* K₂HfZr₄Se₄S₇ (space group Pna2₁, orthorhombic): ML-r²SCAN+rVV10 formation energy -1.73 eV per atom
* scandium (space group P6/mmm, hexagonal), Sb in dilute solid solution: ML-r²SCAN heat of solution from its element -2.17 eV